Neural-network predictions for materials that may not exist (not simulated directly).

Ca₀.₅Pb₀.₅Zr₀.₂₅Ti₀.₇₅O₃/BaTiO₃ heterostructure, pseudomorphic on NdScO₃(001) | an ML model of a dielectric-dependent hybrid + spin-orbit coupling (remark: this method failed a lab check) | conduction band discontinuity ΔEc (positive if higher in BaTiO₃): -0.21 eV
KRbLi₂H₈N₄ (P2₁, no. 4) | ML-r2SCAN+rVV10 | formation energy per atom: -0.52 eV per atom
NaMoSeS (P1̄, no. 2) | ML-r2SCAN+rVV10 | effective mass (holes): 3.19 m_e
Y₂Fe₂Ir₃Si₄ (Fmmm, no. 69) | ML-r2SCAN meta-GGA | plasma frequency: 2.21 eV